Output of a DFT surrogate for materials that may not exist (not calculations):

Calculations on the junction between GaP0.125As0.875 and GaP0.3125As0.6875 grown on AlAs0.75P0.25(001) with ML-HSE06 + spin-orbit coupling (remark: this method failed a lab check) yield a VBO (GaAs0.875P0.125 − GaAs0.6875P0.3125) of 0.1 eV. Calculations on CuZnRhF6 [P4_2nm] with ML-r²SCAN+U and HSE06 yield an εs of 9. With ML-r²SCAN with HSE06's shift, we obtain for non-crystalline Hf18.5B17.8O63.7 (remark: a learned potential made the glass; this method failed a lab check) a predicted optical band gap (Tauc) of 5.9 eV. With ML-HSE06, we obtain for Sr10NdGe3Mo3O24 [I4mm] (remark: 4f levels left out) a predicted bandgap energy of 0.9 eV. With ML-r²SCAN+rVV10, we obtain for Ba3BiAs [Cmcm] (remark: without LO-TO splitting) an ω_max(Γ) of 148 1/cm. With ML-r²SCAN+rVV10, we obtain for a zirconium nitride (100) contact to 1L lead iodide an unrelaxed interfacial cleavage energy of 1.5 J/m2. Calculations on a Va_Ba center in BaLa2O4 [Fd-3m] with ML-r²SCAN with HSE06 band edges (remark: further charges may be stable) yield a charge-state transition level (+/0) referenced to the VBM of 1.0 eV. With ML-r²SCAN+rVV10 with HSE06 band edges, we obtain for a vanadium nitride (100) contact to 1L gallium telluride (remark: this method failed a lab check) an n-type Schottky barrier of 0.4 eV.